Surrogate-model predictions

Crystal & Method & Remark & Ideal work of separation [J/m2] \\
\hline
CuScS$_{2}$(11-20)/Na$_{3}$OCl(100) interface & ML-r²SCAN+rVV10 & - & 1.83 \\
P6/mmm ZrB2(10-11) on P63/mmc Co(10-10) & ML-r²SCAN+rVV10 & - & 3.67 \\
Fm-3m InTe(111) on P41212 SiO2(101) & ML-r²SCAN+rVV10 & this method failed a lab check: work of separation & 1.62 \\
hexagonal MoS$_{2}$(0001)/cubic SrZrO$_{3}$(110) interface & ML-r²SCAN+rVV10 & - & 0.38 \\
Ta(100)/Ag$_{2}$SiS$_{3}$(001) interface & ML-r²SCAN+rVV10 & this method failed a lab check: work of separation & 2.9 \\
P-421c Pd4Se(100) on P-3m1 Ba5Nb4O15(0001) & ML-r²SCAN+rVV10 & this method failed a lab check: work of separation & 1.18 \\
NiGe(101)/TbZn(110) interface & ML-r²SCAN+rVV10 & - & 2.83 \\
Ir(111)/K$_{2}$PdCl$_{6}$(111) interface & ML-r²SCAN+rVV10 & this method failed a lab check: work of separation & 1.15 \\